Estimates for ideal, clean interfaces

ZnGeAs<sub>2</sub>(100) with an A15 W(100) overlayer was studied in ML-r²SCAN+rVV10 (remark: this method failed a lab check: work of separation), where its ideal work of separation (W<sub>sep</sub>) equals 3.15 J m-2.